Machine-learning estimates, not calculations

[estimated HSE06] α-Al2O3, S(i)^0: migration barrier = 1.52 eV